Machine-learning estimates, not calculations

Calculations on P4/mmm MnPt(001) on Pm-3m NdCd(110) with ML-predicted r2SCAN+rVV10 yield a work of separation of 2.64 J/m².
With ML-predicted r2SCAN+rVV10, we obtain for Na(110) on NiSi(210) (MnP structure) (remark: this method has passed no lab check, and failed one on pairs that react) a work of separation of 1.69 J/m².
Calculations on orthorhombic Ba3P4(010)/rhombohedral RbLaO2(0001) with ML-predicted r2SCAN+rVV10 yield a work of separation of 0.25 J/m².
Calculations on tetragonal Nb4N5(001)/tetragonal Ba2PbO4(001) with ML-predicted r2SCAN+rVV10 (remark: this method failed a lab check: work of separation) yield a work of separation of 2.29 J/m².
Calculations on cubic Sc3InN(110)/tetragonal WSi2(001) with ML-predicted r2SCAN+rVV10 yield a work of separation of 2.91 J/m².
With ML-predicted r2SCAN+rVV10, we obtain for tetragonal In(110)/cubic HoTl(100) a work of separation of 2.1 J/m².
Calculations on tetragonal TlInTe2(110)/tetragonal CuInSe2(101) with ML-predicted r2SCAN+rVV10 yield a work of separation of 0.45 J/m².
Calculations on orthorhombic Cu3Al(100)/tetragonal Mn2Au(001) with ML-predicted r2SCAN+rVV10 yield a work of separation of 2.68 J/m².
Calculations on tetragonal ThSiO4(110)/cubic LiCl(100) with ML-predicted r2SCAN+rVV10 yield a work of separation of 0.61 J/m².
With ML-predicted r2SCAN+rVV10, we obtain for orthorhombic Pd2B(110)/cubic MgTe2(100) (remark: this method failed a lab check: work of separation) a work of separation of 1.18 J/m².
With ML-predicted r2SCAN+rVV10, we obtain for Fd-3m MgCu2(100) on Fm-3m KCl(100) (remark: this method failed a lab check: work of separation) a work of separation of 0.35 J/m².
Calculations on Fm-3m LuS(100) on Fd-3m NdPt2(110) with ML-predicted r2SCAN+rVV10 yield a work of separation of 2.34 J/m².
Calculations on cubic CdSe(110)/hexagonal BN(0001) with ML-predicted r2SCAN+rVV10 yield a work of separation of 0.24 J/m².
Calculations on cubic Pt(111)/orthorhombic BaCu2S2(001) with ML-predicted r2SCAN+rVV10 (remark: this method failed a lab check: work of separation) yield a work of separation of 2.28 J/m².
With ML-predicted r2SCAN+rVV10, we obtain for Fd-3m ScNi2(111) on P63/mmc MoTe2(0001) (remark: this method failed a lab check: work of separation) a work of separation of 1.38 J/m².
With ML-predicted r2SCAN+rVV10, we obtain for rhombohedral YOF(01-12)/cubic Si(111) a work of separation of 1.6 J/m².